A fitted model's guesses:

Calculations on Sr8Mn3C4O20 in #4 with ML-r²SCAN+U yield a predicted band gap of 1.95 eV.

With ML-r²SCAN+rVV10, we obtain for Mo6O8(O2) in #12 a predicted band gap of 0.00 eV.

Calculations on ordered Ba0.5Ca0.5ZrSi in #115 with ML-r2SCAN yield a predicted band gap of 0.00 eV.

Calculations on ordered Mg0.5Zn1.5NbIr in #122 with ML-r2SCAN yield a predicted band gap of 0.33 eV.

Calculations on Y6Ge2PTe3 in #12 with ML-r²SCAN+rVV10 yield a predicted band gap of 0.00 eV.

With ML-r²SCAN+rVV10, we obtain for Sb3Se5 in C2/m a predicted band gap of 0.04 eV.

Calculations on KNH2SO3 (potassium sulfamate) in #2 with ML-r2SCAN yield a predicted band gap of 6.15 eV.

Calculations on Zn2Rh3Ir3 in #38 with ML-r2SCAN yield a predicted band gap of 0.00 eV.

Calculations on Ba3Si2Po6 in #167 with ML-r2SCAN yield a predicted band gap of 1.68 eV.

Calculations on Ba2VO(PO4)2 in #15 with ML-r²SCAN+U yield a predicted band gap of 2.29 eV.

Calculations on MoMn3InPt4 in #36 with ML-r²SCAN+rVV10 yield a predicted band gap of 0.00 eV.

Calculations on Cs3NaIrO4 in #15 with ML-TASK yield a predicted band gap of 1.61 eV.

With ML-r2SCAN, we obtain for ordered TiNb4Te1.5Se6.5 in #156 a predicted band gap of 0.00 eV.

Calculations on Mg24Ge7B2CO43 in #119 with ML-r²SCANh yield a predicted band gap of 5.07 eV.

With ML-r²SCAN+rVV10, we obtain for RbAg2AuS2 in #64 a predicted band gap of 1.96 eV.

Calculations on Cs4Y2V2FeI16 in #2 with ML-r²SCAN+U+rVV10 yield a predicted band gap of 1.91 eV.